# A fitted model's guesses for real and hypothetical materials (not first-principles results)

Q: What does ML-r2SCAN with hybrid band edges give for an a-Ti0.7Nb0.3O2.15/Ge stack (remark: a learned potential made the glass; this method failed a lab check)?
A: The electron barrier is 1.09 eV.

Task: estimate the ML-r2SCAN with hybrid band edges result for an a-Ta0.6Si0.4O1.03N0.44/In2AsP stack (remark: a learned potential made the glass; this method failed a lab check).
Answer: electron barrier 2.18 eV

Q: What does ML-r2SCAN with hybrid band edges give for amorphous Ge0.8Ac0.2O1.9 on GaN (remark: a learned potential made the glass; this method failed a lab check)?
A: The electron barrier is 1.12 eV.

Task: estimate the ML-r2SCAN with hybrid band edges result for amorphous Ge0.9Ta0.1O2.05 on GaN (remark: a learned potential made the glass; this method failed a lab check).
Answer: electron barrier 1.10 eV

Task: estimate the ML-r2SCAN with hybrid band edges result for an a-Ba0.7Mg0.3O/GaN stack (remark: a learned potential made the glass; this method failed a lab check).
Answer: electron barrier 1.07 eV

Q: What does ML-r2SCAN with hybrid band edges give for an a-Ba0.7La0.3O1.15/Si stack (remark: a learned potential made the glass; this method failed a lab check)?
A: The electron barrier is 0.96 eV.

Q: What does ML-r2SCAN with hybrid band edges give for an a-Sn0.6Ta0.4O2.2/4H-SiC stack (remark: a learned potential made the glass; this method failed a lab check)?
A: The electron barrier is -0.76 eV.

Q: What does ML-r2SCAN with hybrid band edges give for an a-B0.7Al0.3O1.5/1L WSe2 stack (remark: a learned potential made the glass; this method failed a lab check)?
A: The electron barrier is 2.33 eV.